Estimates, from a fitted model

# ML-estimated thermal conductivity [W/m·K]; ML-estimated shear modulus [GPa]; ML-estimated mean atomic volume [Å³]; ML-estimated enthalpy of formation from the elements [eV/atom]; ML-estimated bulk modulus [GPa]
HoFeP: 3.7 68 16.6 -1.08 120
Y5Ge1.85Sb1.15: 1.4 45.0 26 -1.00 69
SmBr<sub>9</sub>N<sub>4</sub>: 1.1 5.6 31 -0.41 11.3
V<sub>1.13</sub>Te<sub>0.7</sub>Se<sub>1.3</sub>: 1.7 19.8 21 -0.68 44.0
AsCrTm: 4.2 54 18.6 -0.88 92
KDy(WO<sub>4</sub>)<sub>2</sub>: 2.9 39.1 13.2 -2.71 111
BrTlI<sub>2</sub>: 0.47 6.1 38 -0.46 12.9
As<sub>0.94</sub>Sb<sub>0.06</sub>: 3.0 28.5 23 0.00 41.9
HoAgSb: 3.4 36.7 24 -0.74 70
SmSbBr: 7.0 23.1 29 -1.55 48.9
Zn0.9663Mg0.0197Te0.755Sb0.259: 3.8 23.9 28 -0.48 50
LiFeN: 13 52 10.5 -0.48 88
Sr<sub>3</sub>Li<sub>3</sub>Tm<sub>2</sub>Sb<sub>5</sub>: 1.7 29.5 28 -1.04 42.3
Co<sub>3</sub>Sn<sub>2</sub>Te<sub>6</sub>: 1.5 25.5 24 -0.24 46.5
K<sub>7</sub>Mn<sub>12</sub>Bi<sub>12</sub>: 2.4 14.6 30 -0.24 26.2
Bi3Rh5O12: 4.3 56 12.5 -1.09 138